Estimates for ideal, clean interfaces

Q: What does surrogate r²SCAN+rVV10 give for the YF3 (010) (Pnma)/HfSiO4 (101) (I41/amd) interface?
A: The work of separation is 0.95 J m⁻².

Task: estimate the surrogate r²SCAN+rVV10 result for Fm-3m Au(110) on I-42m Cu2ZnSiTe4(110) (remark: this method failed a lab check: work of separation).
Answer: work of separation 1.1 J m⁻²

Q: What does surrogate r²SCAN+rVV10 give for the BaAg2 (011) (Imma)/Ti2AlN (0001) (P63/mmc) interface?
A: The work of separation is 2.17 J m⁻².

Q: What does surrogate r²SCAN+rVV10 give for the BaNbO3 (100) (Pm-3m)/Os (10-10) (P63/mmc) interface?
A: The work of separation is 2.9 J m⁻².

Q: What does surrogate r²SCAN+rVV10 give for P4132 Ta3Al2C(110) on Fm-3m SrF2(110) (remark: this method failed a lab check: work of separation)?
A: The work of separation is 0.99 J m⁻².

Q: What does surrogate r²SCAN+rVV10 give for Im-3m Nb(110) on Pm-3m NbRh3(100)?
A: The work of separation is 5.55 J m⁻².

Task: estimate the surrogate r²SCAN+rVV10 result for the Pt (110) (Fm-3m)/RuAl (111) (Pm-3m) interface.
Answer: work of separation 5.05 J m⁻²

Q: What does surrogate r²SCAN+rVV10 give for the Ir (111) (Fm-3m)/Sc2C (0001) (P-3m1) interface?
A: The work of separation is 4.86 J m⁻².